Calculated results with some random noise added

| formula | system | functional | result |
|---|---|---|---|
| 4H-silicon carbide | W diffusing interstitially, q=0 | approximate HSE06 hybrid DFT | migration barrier within the (0 0 1) plane 3.02 eV |
| ordered zinc-blende SiGe | Br diffusing interstitially, q=-1 | approximate r2SCAN meta-GGA | migration barrier for 3D percolation 1.3 eV |